1. TiAgSi4 (space group Cmmm): ML-r2SCAN ΔE_f -0.09 eV per atom
2. Ca6Al6Ga3Ni2Pt (space group P-4): ML-r2SCAN estimated VBM–CBM gap 0.00 eV